formula & space group & theory & estimated volume deformation potential of the minimum direct band gap [eV] \\
\hline
Sn₈H₅BrO₄ & No. 2 & ML-r2SCAN+rVV10 & 3.08 \\